Y2Pd2Ir [P4/mbm, no. 127]
functional: ML-r2SCAN meta-GGA
interband ε2 (3 eV): 13.7

NbTcBe4 [P6_3mc, no. 186]
functional: ML-r2SCAN meta-GGA
interband ε2 (3 eV): 19.4

La4RuTe [P2_1/m, no. 11]
functional: ML-r2SCAN meta-GGA
interband ε2 (3 eV): 12.1

Zr2RuIn [P2/m, no. 10]
functional: ML-r2SCAN meta-GGA
interband ε2 (3 eV): 18.8

Hf2Ta4VGa4Co2Ni8 [Pm-3m, no. 221]
functional: ML-r2SCAN meta-GGA
interband ε2 (3 eV): 19.4

La6Zn2Si3Pt4Au [C2/m]
functional: ML-r2SCAN meta-GGA
interband ε2 (3 eV): 10.4

YSi2 [P4/mmm, no. 123]
functional: ML-r2SCAN meta-GGA
interband ε2 (3 eV): 13.3

Pd7TlSb2 [I4/mmm, no. 139]
functional: ML-r2SCAN meta-GGA
interband ε2 (3 eV): 9.5

La2Ge2Al [C2/m, no. 12]
functional: ML-r2SCAN meta-GGA
interband ε2 (3 eV): 14.9

Hf6Ge7Rh7Se6 [Amm2, no. 38]
functional: ML-r2SCAN meta-GGA
interband ε2 (3 eV): 15.0

BaSr2Ca3 [P4/mmm, no. 123]
functional: ML-r2SCAN meta-GGA
interband ε2 (3 eV): 2.39

TlGaAs4Pd8 [P-31m, no. 162]
functional: ML-r2SCAN meta-GGA
interband ε2 (3 eV): 10.6

Sc2RhGa2 [C2/m, no. 12]
functional: ML-r2SCAN meta-GGA
interband ε2 (3 eV): 11.6

Zn12Cu3Pd2Pt [P4mm]
functional: ML-r2SCAN meta-GGA
interband ε2 (3 eV): 10.0

Mn4Ni3Pd3Pt5Au [R-3m]
functional: ML-r2SCAN meta-GGA
interband ε2 (3 eV): 14.0

Sr2RhIrO6 [Fm-3m, no. 225]
functional: ML-r2SCAN meta-GGA
interband ε2 (3 eV): 5.31